Rough figures, taken from calculations and perturbed at random

| crystal | space group | case | method | remark | result |
|---|---|---|---|---|---|
| diamond | - | complex of the Ge-on-C substitution and Si at a site normally held by C at nearest-neighbour separation | approximate HSE06 | - | +1/0 transition level relative to the CBM (downward) 4.88 eV |
| polar orthorhombic HfO2 | - | N on the O sublattice adjacent to a single Sr atom replacing Hf | approximate HSE06 | - | charge transition level (-1/-2) below the conduction band minimum 3.57 eV |
| hafnon (HfSiO4) | - | La in place of one Hf atom paired with a H atom at an interstitial site | approximate HSE06 | - | charge transition level (+2/+1) below the conduction band minimum 7.15 eV |
| wurtzite GaN | - | complex of an iron atom occupying a gallium site and an extra, interstitial lithium atom | approximate HSE06 | - | ε(+1/0) measured down from the conduction band edge 1.25 eV |
| bulk 2H-WSe2 | - | Cl on Se's site next to Re on W's site | approximate HSE06 | - | transition level below conduction band (+2/+1) 0.71 eV |
| α-quartz SiO2 | - | substitutional magnesium on the silicon sublattice beside substitutional germanium on the silicon sublattice | approximate HSE06 | the host may rearrange around Ge_Si–Mg_Si(+1) | depth of the +1/0 level below the CBM 6.54 eV |
| wurtzite AlN | - | substitutional Zn on the Al site adjacent to the C-on-N substitution | approximate HSE06 | C_N–Zn_Al(+3) has rearranged away from the named sites | +3/0 thermodynamic level below the CBM 4.45 eV |
| silicon | - | substitutional Ag on the Si site as a nearest neighbour of one H atom in an interstitial position | approximate HSE06 | at or just beyond a band edge in HSE06 | energy of the -1/-2 transition below the conduction band bottom -0.56 eV |
| HfZrO4 | Pc | complex of the Zr vacancy and the Ta_Hf substitutional defect at nearest-neighbour separation, an ordered alloy | approximate HSE06 | the host may rearrange around Ta_Hf–v_Zr(0); Ta_Hf–v_Zr can rearrange into a lower defect | distance of the 0/-1 level below the conduction band 3.94 eV |
| rutile GeO2 | P42/mnm | nearest-neighbor pair of a Ge vacancy and Sb on the Ge site | approximate HSE06 | - | -2/-3 level below the conduction band minimum 1.78 eV |